At the ML-r2SCAN level, CsRb$_{7}$Ce$_{8}$Cd$_{8}$Se$_{24}$ (P$\bar{1}$) shows a bulk modulus of 29 GPa.

At the ML-r2SCAN with HSE06 band edges level, Se-site F ($\mathrm{F_{Se}}$) in Cu$_{2}$ZnSiSe$_{4}$ (I$\bar{4}$2m) (at the chemical potential limit most favorable to the defect) (remark: further charges may be stable) shows a formation energy with Fermi level in mid gap of 1.8 eV.

According to ML-r2SCAN+rVV10, the CH$_{3}$N$_{5}$OZn (100) surface (Pbcm) (from the bulk band edges) has an ionization energy of 5.8 eV.

At the ML-HSE06 level, the (20-21) surface of Cs2HoLuW4O16 (P-3m1) (from the bulk band edges) (remark: 4f levels left out) shows an ionization energy of 8.8 eV.

According to an ML model of a dielectric-dependent hybrid+SOC, the Ba$_{0.5}$Ca$_{0.5}$Zr$_{0.25}$Sn$_{0.75}$O$_{3}$–potassium niobate heterointerface on PbHfO$_{3}$(001) (remark: this method failed a lab check) has a hole barrier from the first layer into the second of -0.8 eV.

At the ML-r2SCAN+rVV10 with HSE06 band edges level, cadmium sulfide (10$\bar{1}$0) [P6$_{3}$mc]/BST50 (100) [I4mm] [perovskite (110)] shows a valence offset (film less substrate) of 1.3 eV.

At the ML-r2SCAN level, Ag$_{3}$PdGaO$_{4}$ (silver palladium gallium oxide) (R$\bar{3}$m) shows a plasma frequency of 1.7 eV.

According to ML-HSE06, SrV2F6 (P-31m) has a predicted band gap of 3.4 eV.